The numbers that follow are not calculations or measurements: all are machine-learned estimates of what the specified method would give. Some random noise has been added.

The table lists the ML-estimated HSE06 pairing energy (isolated neutral defects minus neutral pair, positive if bound) for substitutional C on the Si site and the Fe interstitial on neighbouring sites in SiGe, ordered as zinc blende (the real alloy is random) as 0.8 eV.
We report the ML-estimated r2SCAN+rVV10 relaxed work of adhesion for the Mg(0001)-on-rock salt-type MgO(001) interface carrying 1.00 ML of O (remark: this method failed a lab check: a work of adhesion's change between two substrates) as 2.0 J/m².
Property: binding energy (neutral pair relative to its separate neutral parts, positive if bound); system: the nearest-neighbour pair of vanadium at an interstitial site and Ta on the Hf sublattice in polar orthorhombic HfO2; ML-estimated HSE06 value: 0.83 eV.
For the In2V complex in germanium with interstitial Cr attached (remark: all defects neutral), we find the ML-estimated HSE06 binding energy of the added interstitial to be about 2.11 eV.
Here the segregation energy (dopant energy at the best interface site minus that inside the semiconductor) for S substituting for Si at the interface between Y3Si5 (AlB2 type with ordered vacancies) and SiGe(001) (remark: an idealized interface) is given by ML-estimated r2SCAN as about -3.0 eV.
For Au(001) bonded to O-ended delafossite-type PtCoO2(0001) with Cl at 0.60 monolayer coverage in between (remark: this method has passed no lab check, and failed one on pairs that react), the ML-estimated r2SCAN+rVV10 impurity-modified work of separation is 0.3 J/m2.
For the nearest-neighbour configuration of Sn on the Si sublattice and Ni at an interstitial site in SiGe, the binding energy (drop in energy from two distant neutral defects to one neutral pair) expected from ML-estimated HSE06 is -0.1 eV.
According to ML-estimated r2SCAN, the interfacial work of separation (both surfaces relaxed, impurity retained by the one that binds it more strongly) for an overlayer of W(110) on molybdenum disilicide-type MoSi2(101) with B at a coverage of 0.45 ML at the buried interface (remark: not checked against measurements) equals 3.88 J/m2.
Evaluating the relaxed work of adhesion for Tl(0001) in contact with Ti-ended 211 MAX-type Ti2AlN(0001) across an interface containing F at 1/3 monolayer coverage (remark: this method has passed no lab check, and failed one on pairs that react) with ML-estimated r2SCAN+rVV10 gives 1.5 J/m2.
The ML-estimated HSE06 functional places the interstitial trapping energy (energy before capture minus energy after, neutral charge states throughout) for Ge containing one Ti atom in an interstitial position attached to a vacancy with four Ga on neighbouring lattice sites at 2.47 eV.
The table lists the ML-estimated HSE06 pairing energy (isolated neutral defects minus neutral pair, positive if bound) for the Li-on-Si substitution adjacent to substitutional In on the Si site in Si (Fd-3m) as about 1.66 eV.
